Sr2AgF7 (space group I4/mcm) by ML-r²SCAN shifted to the HSE06 gap → predicted energy difference ΔE (absorption onset minus band gap) 0.124 eV
ScAuTe2 (space group #14) by ML-r²SCAN+rVV10 shifted to the HSE06 gap → predicted energy difference ΔE (absorption onset minus band gap) 0.150 eV
SnMnLi2Se4 (space group #121) by ML-r²SCAN shifted to the HSE06 gap → predicted energy difference ΔE (absorption onset minus band gap) 0.062 eV
FeSbSe (space group #204) by ML-r²SCAN shifted to the HSE06 gap → predicted energy difference ΔE (absorption onset minus band gap) 0.146 eV
CsAgScCl5 (space group C2/c) by ML-r²SCAN shifted to the HSE06 gap + spin-orbit coupling → predicted energy difference ΔE (absorption onset minus band gap) 0.158 eV
Sr3CdIrS6 (space group C2/c) by ML-r²SCAN shifted to the HSE06 gap → predicted energy difference ΔE (absorption onset minus band gap) 0.064 eV
SrLiSbS3 (space group #14) by ML-r²SCAN shifted to the HSE06 gap → predicted energy difference ΔE (absorption onset minus band gap) 0.210 eV
CsAsS2 (space group #33) by ML-r²SCAN shifted to the HSE06 gap → predicted energy difference ΔE (absorption onset minus band gap) 0.101 eV